Properties predicted by machine learning for known or invented materials (not first-principles results)

Calculations on Ba₂V₄Zn₃B₆O₂₄ in No. 2 with ML-r²SCAN yield a hole mass of 9.8 m_e.
Calculations on Bi₂SiTe₄ in No. 166 with ML-r²SCAN yield a hole mass of 0.228 m_e.
With ML-r²SCAN, we obtain for Ca3Mg2ZnGe6P12 in Pmn21 a hole mass of 0.77 m_e.
With ML-r²SCAN+rVV10, we obtain for C₆H₁₄Ta₂O₂Si in No. 2 a hole mass of 9.6 m_e.
Calculations on Ra₂SrCaMn₂F₁₄ in No. 14 with ML-r²SCAN+U yield a hole mass of 26.3 m_e.
Calculations on BaCdF4 in Cmc21 with ML-r²SCAN yield a hole mass of 3.15 m_e.
Calculations on BaPb₂O₂S in No. 11 with ML-r²SCAN+rVV10 yield a hole mass of 1.47 m_e.
Calculations on TiB₄O₇ in No. 7 with an ML model of a calculation of effective masses (r²SCAN on HSE06's structure, without spin-orbit coupling) yield a mean hole mass of 12.8 mₑ.
With ML-r²SCAN, we obtain for Tl₂GaAg₄BS₈ in No. 7 a hole mass of 1.49 m_e.
Calculations on Zr2WO7 in P21 with ML-r²SCAN+rVV10 yield a hole mass of 4.5 m_e.
With ML-r²SCAN, we obtain for Ra₂InCl₅·H₂O in No. 62 a hole mass of 4.1 m_e.
With ML-r²SCAN+rVV10, we obtain for S₁₁H₉Cl₂NO₆ in No. 2 a hole mass of 9.2 m_e.